compound & symmetry & case & functional & lattice thermal conductivity of a polycrystal with 100 nm grains [W/mK] \\
\hline
strontium metaantimonate & P$\bar{3}$1m & temp. 300 K & ML-DFT (r2SCAN) & 7.0 \\
Ba$_{6}$TeSe$_{5}$ & C2/m & temp. 300 K & ML-r²SCAN+rVV10 & 3.15 \\
zinc iridium selenide ZnIr$_{2}$Se$_{4}$ & Fd$\bar{3}$m & temp. 300 K & ML-r²SCAN+rVV10 & 6.9 \\
fergusonite dysprosium orthoniobate & - & temp. 300 K & ML-DFT (r2SCAN) & 3.70 \\
Ca4N2HBr & R-3m & at 300 K & ML-DFT (r2SCAN) & 4.32 \\
potassium tetrafluorogallate & P2$_{1}$/m & temp. 300 K & ML-DFT (r2SCAN) & 1.63 \\
SrGa$_{2}$(P$_{2}$O$_{7}$)$_{2}$ & P$\bar{1}$ & temp. 300 K & ML-r²SCAN+U & 2.57 \\
KN$_{7}$Ti$_{2}$ & No. 11 & at 300 K & ML-r²SCAN+U+rVV10 & 1.86 \\
dysprosium chromium tungsten oxide DyCrWO$_{6}$ & P$\bar{3}$1c & temp. 300 K & ML-r²SCAN+U & 4.34 \\
calcium sulfide Ca$_{2}$S$_{3}$ & C2/m & temp. 300 K & ML-r²SCAN+rVV10 & 3.90 \\
MgCd2Se3 & Imm2 & at 300 K & ML-r²SCAN+rVV10 & 2.60 \\
sodium hexafluorostannate(IV) & P4$_{2}$/mnm & temp. 300 K & ML-DFT (r2SCAN) & 1.75 \\
NiGeTeO6 & P-31c & at 300 K & ML-DFT (r2SCAN) & 8.4 \\
Cu5ZnPt2O8 & Immm & at 300 K & ML-r²SCAN+U & 7.9 \\
BaSr$_{3}$Li$_{3}$AgSb$_{4}$ & R3 & temp. 300 K & ML-DFT (r2SCAN) & 1.10 \\
ScAl2N3 & Cc & at 300 K & ML-DFT (r2SCAN) & 23.9 \\
barium lanthanum silver sulfide BaLaAgS$_{3}$ & Cmcm & temp. 300 K & ML-DFT (r2SCAN) & 1.27 \\
Cu$_{2}$HgTiTe$_{3}$S & Cm & temp. 300 K & ML-r²SCAN+rVV10 & 0.83 \\
Ba2PbO4 & Pbam & at 300 K & ML-DFT (r2SCAN) & 2.79 \\
LaBGe$_{2}$O$_{7}$ & C2 & temp. 300 K & ML-DFT (r2SCAN) & 3.08 \\
tantalum oxide phosphate & C2/m & temp. 300 K & ML-DFT (r2SCAN) & 5.4 \\
GeAl$_{2}$Se$_{4}$ & I$\bar{4}$ & temp. 300 K & ML-DFT (r2SCAN) & 1.57 \\
Ga3Cu16Bi3O18 & Pma2 & at 300 K & ML-DFT (r2SCAN) & 1.43 \\
cesium lithium copper fluoride Cs$_{7}$Li$_{3}$Cu$_{2}$F$_{21}$ & I4/mcm & temp. 300 K & ML-DFT (r2SCAN) & 0.61 \\